# Estimates from a network trained on simulations (not first-principles results)

At the ML model of a dielectric-dependent hybrid + SOC level, the interface of Ba$_{0.5}$Sr$_{0.5}$Hf$_{0.25}$Ge$_{0.75}$O$_3$ with CaHfO$_3$ (substrate: NdGaO$_3$(001)) (remark: this method failed a lab check) shows a ΔE$_c$ (CaHfO$_3$ relative to Ba$_{0.5}$Sr$_{0.5}$Hf$_{0.25}$Ge$_{0.75}$O$_3$) of 2.29 eV.
At the ML model of a dielectric-dependent hybrid + SOC level, the interface of K$_x$Ag$_{1-x}$NbO$_3$ (x = 0.5) with BaSnO$_3$ (substrate: GdScO$_3$(001)) (remark: this method failed a lab check) shows a ΔE$_c$ (BaSnO$_3$ relative to K$_{0.5}$Ag$_{0.5}$NbO$_3$) of 0.11 eV.
At the ML model of a dielectric-dependent hybrid + SOC level, the interface of Ba$_x$Ca$_{1-x}$SnO$_3$ (x = 0.5) with SrZr$_x$Ge$_{1-x}$O$_3$ (x = 0.75) (substrate: KTaO$_3$(001)) (remark: this method failed a lab check) shows a ΔE$_c$ (SrZr$_{0.75}$Ge$_{0.25}$O$_3$ relative to Ba$_{0.5}$Ca$_{0.5}$SnO$_3$) of 2.26 eV.
At the ML model of a dielectric-dependent hybrid + SOC level, the interface of β-AlGaO$_3$ with β-Al$_{0.75}$In$_{0.5}$Ga$_{0.75}$O$_3$ (substrate: β-Al$_{0.5}$Ga$_{1.5}$O$_3$(001)) (remark: this method failed a lab check) shows a ΔE$_c$ (β-Al$_{0.75}$In$_{0.5}$Ga$_{0.75}$O$_3$ relative to β-AlGaO$_3$) of -0.94 eV.
At the ML model of a dielectric-dependent hybrid + SOC level, SrHfO3/NaSbO3 on PbHfO3(001) (remark: this method failed a lab check) shows a ΔE$_c$ (NaSbO$_3$ relative to SrHfO$_3$) of -3.93 eV.
At the ML model of a dielectric-dependent hybrid + SOC level, the interface of LaGa$_x$Sc$_{1-x}$O$_3$ (x = 0.75) with AgSbS$_3$ (substrate: AgNbO$_3$(001)) (remark: this method failed a lab check) shows a ΔE$_c$ (AgSbS$_3$ relative to LaGa$_{0.75}$Sc$_{0.25}$O$_3$) of -3.31 eV.
According to an ML model of a dielectric-dependent hybrid + SOC, β-Ga2O3/β-Al1.5Ga0.5O3 on β-In0.25Ga1.75O3(−201) (remark: this method failed a lab check) has a ΔE$_c$ (β-Al$_{1.5}$Ga$_{0.5}$O$_3$ relative to β-Ga$_2$O$_3$) of 1.17 eV.
According to an ML model of a dielectric-dependent hybrid + SOC, β-AlIn0.5Ga0.5O3/β-AlGaO3 on β-Al0.75In0.5Ga0.75O3(010) (remark: this method failed a lab check) has a ΔE$_c$ (β-AlGaO$_3$ relative to β-AlIn$_{0.5}$Ga$_{0.5}$O$_3$) of 0.90 eV.
At the ML model of a dielectric-dependent hybrid + SOC level, the interface of Ca$_{0.5}$Pb$_{0.5}$Hf$_{0.5}$Ti$_{0.5}$O$_3$ with Sr$_x$Pb$_{1-x}$HfO$_3$ (x = 0.5) (substrate: BaSnO$_3$(001)) (remark: this method failed a lab check) shows a ΔE$_c$ (Sr$_{0.5}$Pb$_{0.5}$HfO$_3$ relative to Ca$_{0.5}$Pb$_{0.5}$Hf$_{0.5}$Ti$_{0.5}$O$_3$) of 0.93 eV.
At the ML model of a dielectric-dependent hybrid + SOC level, β-In0.25Ga1.75O3/β-Al0.75Ga1.25O3 on β-Al1.25Ga0.75O3(010) (remark: this method failed a lab check) shows a ΔE$_c$ (β-Al$_{0.75}$Ga$_{1.25}$O$_3$ relative to β-In$_{0.25}$Ga$_{1.75}$O$_3$) of 1.15 eV.
At the ML model of a dielectric-dependent hybrid + SOC level, the interface of β-(Al$_x$Ga$_{1-x}$)$_2$O$_3$ (x = 0.75) with β-(Al$_x$Ga$_{1-x}$)$_2$O$_3$ (x = 0.375) (substrate: β-Al$_{1.25}$In$_{0.25}$Ga$_{0.5}$O$_3$(001)) (remark: this method failed a lab check) shows a ΔE$_c$ (β-Al$_{0.75}$Ga$_{1.25}$O$_3$ relative to β-Al$_{1.5}$Ga$_{0.5}$O$_3$) of -0.67 eV.
According to an ML model of a dielectric-dependent hybrid + SOC, the interface of K$_{0.5}$Ag$_{0.5}$Nb$_{0.5}$Sb$_{0.5}$O$_3$ with Sr$_x$Ca$_{1-x}$ZrO$_3$ (x = 0.5) (substrate: SrSnO$_3$(001)) (remark: this method failed a lab check) has a ΔE$_c$ (Sr$_{0.5}$Ca$_{0.5}$ZrO$_3$ relative to K$_{0.5}$Ag$_{0.5}$Nb$_{0.5}$Sb$_{0.5}$O$_3$) of 1.63 eV.
According to an ML model of a dielectric-dependent hybrid + SOC, β-AlScO3/β-Al0.5In0.25Ga1.25O3 on β-In0.5Ga1.5O3(−201) (remark: this method failed a lab check) has a ΔE$_c$ (β-Al$_{0.5}$In$_{0.25}$Ga$_{1.25}$O$_3$ relative to β-AlScO$_3$) of -1.25 eV.
According to an ML model of a dielectric-dependent hybrid + SOC, β-Al1.25In0.25Ga0.5O3/β-Lu2O3 on β-Al0.5Ga1.5O3(010) (remark: this method failed a lab check) has a ΔE$_c$ (β-Lu$_2$O$_3$ relative to β-Al$_{1.25}$In$_{0.25}$Ga$_{0.5}$O$_3$) of 0.99 eV.
At the ML model of a dielectric-dependent hybrid + SOC level, LaInO3/AgTa0.25Sb0.75O3 on BaSn0.5Ge0.5O3(001) (remark: this method failed a lab check) shows a ΔE$_c$ (AgTa$_{0.25}$Sb$_{0.75}$O$_3$ relative to LaInO$_3$) of -2.52 eV.
According to an ML model of a dielectric-dependent hybrid + SOC, the interface of PbSnO$_3$ with KNbO$_3$ (substrate: KTaO$_3$(001)) (remark: this method failed a lab check) has a ΔE$_c$ (KNbO$_3$ relative to PbSnO$_3$) of -0.68 eV.
At the ML model of a dielectric-dependent hybrid + SOC level, the interface of β-Al$_{1.25}$In$_{0.25}$Ga$_{0.5}$O$_3$ with β-(Al$_x$Ga$_{1-x}$)$_2$O$_3$ (x = 0.375) (substrate: β-Al$_{0.5}$Ga$_{1.5}$O$_3$(001)) (remark: this method failed a lab check) shows a ΔE$_c$ (β-Al$_{0.75}$Ga$_{1.25}$O$_3$ relative to β-Al$_{1.25}$In$_{0.25}$Ga$_{0.5}$O$_3$) of 0.00 eV.
At the ML model of a dielectric-dependent hybrid + SOC level, NaTaO3/BiAl0.25Sc0.75O3 on KNbO3(001) (remark: this method failed a lab check) shows a ΔE$_c$ (BiAl$_{0.25}$Sc$_{0.75}$O$_3$ relative to NaTaO$_3$) of 0.20 eV.
At the ML model of a dielectric-dependent hybrid + SOC level, the interface of β-(Al$_x$In$_{1-x}$)$_2$O$_3$ (x = 0.125) with β-Al$_x$In$_{1-x}$GaO$_3$ (x = 0.75) (substrate: β-Al$_{0.5}$Ga$_{1.5}$O$_3$(001)) (remark: this method failed a lab check) shows a ΔE$_c$ (β-Al$_{0.75}$In$_{0.25}$GaO$_3$ relative to β-Al$_{0.25}$In$_{1.75}$O$_3$) of 1.28 eV.
According to an ML model of a dielectric-dependent hybrid + SOC, the interface of β-Al$_{0.75}$In$_{0.5}$Ga$_{0.75}$O$_3$ with β-AlGaO$_3$ (substrate: β-In$_{0.25}$Ga$_{1.75}$O$_3$(010)) (remark: this method failed a lab check) has a ΔE$_c$ (β-AlGaO$_3$ relative to β-Al$_{0.75}$In$_{0.5}$Ga$_{0.75}$O$_3$) of 0.98 eV.
According to an ML model of a dielectric-dependent hybrid + SOC, the interface of SrSnO$_3$ with CaZr$_x$Ti$_{1-x}$O$_3$ (x = 0.25) (substrate: SrTiO$_3$(001)) (remark: this method failed a lab check) has a ΔE$_c$ (CaZr$_{0.25}$Ti$_{0.75}$O$_3$ relative to SrSnO$_3$) of -0.01 eV.
At the ML model of a dielectric-dependent hybrid + SOC level, the interface of PbTiO$_3$ with K$_{0.5}$Ag$_{0.5}$Nb$_{0.75}$Sb$_{0.25}$O$_3$ (substrate: CaTiO$_3$(001)) (remark: this method failed a lab check) shows a ΔE$_c$ (K$_{0.5}$Ag$_{0.5}$Nb$_{0.75}$Sb$_{0.25}$O$_3$ relative to PbTiO$_3$) of -0.47 eV.
At the ML model of a dielectric-dependent hybrid + SOC level, the interface of La$_{0.5}$Y$_{0.5}$Ga$_{0.5}$Lu$_{0.5}$O$_3$ with CaZr$_x$Ge$_{1-x}$O$_3$ (x = 0.5) (substrate: Ba$_{0.5}$Pb$_{0.5}$Hf$_{0.75}$Sn$_{0.25}$O$_3$(001)) (remark: this method failed a lab check) shows a ΔE$_c$ (CaZr$_{0.5}$Ge$_{0.5}$O$_3$ relative to La$_{0.5}$Y$_{0.5}$Ga$_{0.5}$Lu$_{0.5}$O$_3$) of -0.94 eV.
At the ML model of a dielectric-dependent hybrid + SOC level, the interface of BiSc$_x$In$_{1-x}$O$_3$ (x = 0.75) with LaInO$_3$ (substrate: CaZrO$_3$(001)) (remark: this method failed a lab check) shows a ΔE$_c$ (LaInO$_3$ relative to BiSc$_{0.75}$In$_{0.25}$O$_3$) of 0.77 eV.
According to an ML model of a dielectric-dependent hybrid + SOC, the interface of La$_x$Bi$_{1-x}$ScO$_3$ (x = 0.5) with AgTaO$_3$ (substrate: SrSnS$_3$(001)) (remark: this method failed a lab check) has a ΔE$_c$ (AgTaO$_3$ relative to La$_{0.5}$Bi$_{0.5}$ScO$_3$) of -0.78 eV.
According to an ML model of a dielectric-dependent hybrid + SOC, the interface of KNb$_x$Sb$_{1-x}$O$_3$ (x = 0.75) with SrSnO$_3$ (substrate: BaTiO$_3$(001)) (remark: this method failed a lab check) has a ΔE$_c$ (SrSnO$_3$ relative to KNb$_{0.75}$Sb$_{0.25}$O$_3$) of 0.85 eV.
According to an ML model of a dielectric-dependent hybrid + SOC, the interface of YScO$_3$ with K$_x$Na$_{1-x}$TaO$_3$ (x = 0.5) (substrate: PbHf$_{0.25}$Ti$_{0.75}$O$_3$(001)) (remark: this method failed a lab check) has a ΔE$_c$ (K$_{0.5}$Na$_{0.5}$TaO$_3$ relative to YScO$_3$) of -2.87 eV.
At the ML model of a dielectric-dependent hybrid + SOC level, LaAl0.5Sc0.5O3/Ba0.5Sr0.5TiO3 on La0.5Bi0.5Al0.5Sc0.5O3(001) (remark: this method failed a lab check) shows a ΔE$_c$ (Ba$_{0.5}$Sr$_{0.5}$TiO$_3$ relative to LaAl$_{0.5}$Sc$_{0.5}$O$_3$) of -2.82 eV.
At the ML model of a dielectric-dependent hybrid + SOC level, the interface of K$_x$Ag$_{1-x}$SbO$_3$ (x = 0.5) with CaSn$_x$Ge$_{1-x}$O$_3$ (x = 0.5) (substrate: Ca$_{0.5}$Pb$_{0.5}$TiO$_3$(001)) (remark: this method failed a lab check) shows a ΔE$_c$ (CaSn$_{0.5}$Ge$_{0.5}$O$_3$ relative to K$_{0.5}$Ag$_{0.5}$SbO$_3$) of 2.54 eV.
According to an ML model of a dielectric-dependent hybrid + SOC, the interface of BaSnO$_3$ with SrZrO$_3$ (substrate: LaGa$_{0.25}$In$_{0.75}$O$_3$(001)) (remark: this method failed a lab check) has a ΔE$_c$ (SrZrO$_3$ relative to BaSnO$_3$) of 2.80 eV.
At the ML model of a dielectric-dependent hybrid + SOC level, the interface of PbTiO$_3$ with Ba$_x$Sr$_{1-x}$TiO$_3$ (x = 0.5) (substrate: BaTiO$_3$(001)) (remark: this method failed a lab check) shows a ΔE$_c$ (Ba$_{0.5}$Sr$_{0.5}$TiO$_3$ relative to PbTiO$_3$) of 0.02 eV.
According to an ML model of a dielectric-dependent hybrid + SOC, the interface of β-Al$_{0.75}$In$_{0.5}$Ga$_{0.75}$O$_3$ with β-(In$_x$Ga$_{1-x}$)$_2$O$_3$ (x = 0.125) (substrate: β-In$_2$O$_3$($\bar{2}$01)) (remark: this method failed a lab check) has a ΔE$_c$ (β-In$_{0.25}$Ga$_{1.75}$O$_3$ relative to β-Al$_{0.75}$In$_{0.5}$Ga$_{0.75}$O$_3$) of -0.40 eV.